* palladium monocarbide [Pnnm]: ML-r2SCAN bulk modulus 195 GPa